Machine-learning estimates, not calculations

ML-predicted r²SCAN+rVV10 run on bcc Cs(111)/rhombohedral B(10-11) stack (remark: this method failed a lab check: work of separation) finished: W_sep = 1 J/m²
ML-predicted r²SCAN+rVV10 run on interface between Os(0001) and La2SiO5(100) (remark: this method failed a lab check: a work of adhesion's change between two substrates) finished: W_sep = 1 J/m²
ML-predicted r²SCAN+rVV10 run on A15 Nb3Au(100)/NaCl-type InTe(111) stack finished: W_sep = 2.6 J/m²
ML-predicted r²SCAN+rVV10 run on tetragonal FeNi(001)/tetragonal CuAl2(110) stack finished: W_sep = 3.4 J/m²
ML-predicted r²SCAN+rVV10 run on α-Co2Si(001)/rhombohedral ZnPtF6(01-12) stack (remark: this method failed a lab check: work of separation) finished: W_sep = 1.2 J/m²
ML-predicted r²SCAN+rVV10 run on orthorhombic Ti3B4(001)/hexagonal AuSn(10-11) stack finished: W_sep = 3 J/m²
ML-predicted r²SCAN+rVV10 run on cubic V3Sb(100)/rhombohedral NaLuS2(10-14) stack (remark: this method failed a lab check: work of separation) finished: W_sep = 1.2 J/m²
ML-predicted r²SCAN+rVV10 run on TaN(10-10) [P-6m2]/tetragonal WB(001) stack finished: W_sep = 1.6 J/m²
ML-predicted r²SCAN+rVV10 run on I4/mmm WSi2(101) on P4/mbm V3B2(110) finished: W_sep = 4.6 J/m²
ML-predicted r²SCAN+rVV10 run on fluorite-type RaF2(111)/hexagonal BN(0001) stack finished: W_sep = 0.7 J/m²
ML-predicted r²SCAN+rVV10 run on interface between Cu3Au(111) and RuSi(110) (remark: this method has passed no lab check, and failed one on pairs that react) finished: W_sep = 3 J/m²
ML-predicted r²SCAN+rVV10 run on 3C-Ag(111)/tetragonal RbAlF4(001) stack (remark: this method failed a lab check: work of separation) finished: W_sep = 0.2 J/m²
ML-predicted r²SCAN+rVV10 run on cubic HfC(100)/chalcopyrite MgGeP2(110) stack (remark: this method failed a lab check: work of separation) finished: W_sep = 1.3 J/m²
ML-predicted r²SCAN+rVV10 run on interface between Sr(001) and polar orthorhombic hafnia-type ZrO2(210) (remark: this method failed a lab check: a work of adhesion's change between two substrates) finished: W_sep = 1.3 J/m²
ML-predicted r²SCAN+rVV10 run on hexagonal Ta2AlC(0001)/trigonal MgI2(0001) stack (remark: this method failed a lab check: work of separation) finished: W_sep = 0.3 J/m²
ML-predicted r²SCAN+rVV10 run on hexagonal SrP(10-10)/cubic BaSnO3(100) stack finished: W_sep = 2.1 J/m²
ML-predicted r²SCAN+rVV10 run on cubic ScAl3(110)/cubic HfRu(110) stack finished: W_sep = 3.2 J/m²
ML-predicted r²SCAN+rVV10 run on R3m MoS2(0001) on R-3c LaAlO3(0001) finished: W_sep = 0.4 J/m²
ML-predicted r²SCAN+rVV10 run on tetragonal MoO2(001)/hexagonal WN(0001) stack finished: W_sep = 3.7 J/m²
ML-predicted r²SCAN+rVV10 run on cubic TaN(100)/tetragonal V8N(100) stack finished: W_sep = 4.2 J/m²
ML-predicted r²SCAN+rVV10 run on interface between Sn(100) and ScPO4(100) (remark: this method failed a lab check: a work of adhesion's change between two substrates) finished: W_sep = 0.4 J/m²
ML-predicted r²SCAN+rVV10 run on zircon-type CaCrO4(100)/hexagonal CaAgP(10-10) stack finished: W_sep = 1 J/m²
ML-predicted r²SCAN+rVV10 run on TiSi2(111) [Fddd]/cubic ZrN(100) stack finished: W_sep = 1.7 J/m²
ML-predicted r²SCAN+rVV10 run on γ-Ni(110)/orthorhombic Si2CN4(100) stack (remark: this method failed a lab check: work of separation) finished: W_sep = 2 J/m²